A fitted model's guesses for materials that may not exist (not simulated directly)

* Nb$_{12}$SnZn$_{3}$ (311) surface (space group Fm$\bar{3}$): ML-r²SCAN surface energy 2.12 J/m2